However they are worded, all statements below give machine-learned estimates of the named method's results, not calculations or measurements. Some random noise has been added.

We report the ML-estimated HSE06 interstitial trapping energy for the O interstitial held at the dopant-decorated vacancy InV in Ge (Fd-3m) (remark: all defects neutral) as 1.4 eV.
The entry for Ge containing an extra Ni atom between lattice sites attached to a cluster of three Al substituted next to a vacancy records the ML-estimated HSE06 attachment energy (one extra neutral interstitial joining a neutral cluster, positive if bound) as about 2.31 eV.
Modelling Mn at an interstitial site and La substituting for Ge side by side in SiGe, ordered as zinc blende (the real alloy is random) (remark: all defects neutral) with ML-estimated HSE06, one finds that the pair binding energy is 2.2 eV.
The ML-estimated HSE06 value of the cumulative binding energy for a dopant-vacancy complex of composition C2SiV in Ge (remark: all defects neutral) is about 0.7 eV.
Method: ML-estimated HSE06; property: binding energy (drop in energy from two distant neutral defects to one neutral pair); structure: SiGe containing a vacancy left by a missing Ge atom and the Pd_i defect as nearest neighbours; value: about 3.35 eV.
Applied to Zr at an interstitial site and the Li_Ge substitutional defect side by side in germanium, ML-estimated HSE06 gives the binding energy (energy released when two neutral defects form a neutral pair) as 2.1 eV.
We report the ML-estimated HSE06 defect-pair binding energy for a pair of adjacent defects in Si comprising substitutional Ta and a single Li interstitial (remark: all defects neutral) as 1.26 eV.
The short answer is that the ML-estimated HSE06 binding energy (energy released when two neutral defects form a neutral pair) for the Nb_i defect in the first coordination shell of a vacancy in Ge (Fd-3m) is 3.0 eV.
